Estimates for ideal, clean interfaces

At the surrogate r2SCAN+rVV10 level, cubic SrTiO3(100) on top of tetragonal Ba2PbO4(110) shows a work of separation of 1.4 J/m².

According to surrogate r2SCAN+rVV10, fcc Ag(100) on top of zinc-blende BeTe(110) (remark: this method failed a lab check: work of separation) has a work of separation of 0.8 J/m².

According to surrogate r2SCAN+rVV10, cubic YH2(111) on top of cubic Si(111) (remark: this method failed a lab check: work of separation) has a work of separation of 2.8 J/m².

At the surrogate r2SCAN+rVV10 level, P4/mcc TaTe4(100) on I4/mmm In(110) shows a work of separation of 0.7 J/m².

At the surrogate r2SCAN+rVV10 level, P63/mmc Zr(10-10) on I41/a SrMoO4(001) (remark: this method failed a lab check: work of separation) shows a work of separation of 2.8 J/m².

According to surrogate r2SCAN+rVV10, Mo-terminated CuAl2-type Mo2B(001) with a Ru(0001) overlayer (remark: this method has passed no lab check, and failed one on pairs that react) has a work of separation of 5.7 J/m².

At the surrogate r2SCAN+rVV10 level, delafossite PtCoO2(0001) on top of hexagonal SrIn2P2(0001) (remark: this method failed a lab check: work of separation) shows a work of separation of 3.7 J/m².

According to surrogate r2SCAN+rVV10, Fm-3m Rh(111) on Pnma Co2Si(001) has a work of separation of 4.8 J/m².

According to surrogate r2SCAN+rVV10, α-Pt2Si(101) on top of rhombohedral Ti5Al2C3(0001) has a work of separation of 4.4 J/m².

According to surrogate r2SCAN+rVV10, Fd-3m YPt2(100) on P4/nmm WO3(001) (remark: this method failed a lab check: work of separation) has a work of separation of 2.9 J/m².

At the surrogate r2SCAN+rVV10 level, fluorite CaF2(111) on top of monoclinic PbTi3O7(001) shows a work of separation of 1.1 J/m².

According to surrogate r2SCAN+rVV10, Pm-3m CoAl(110) on Pnma ZrGe(001) has a work of separation of 2.6 J/m².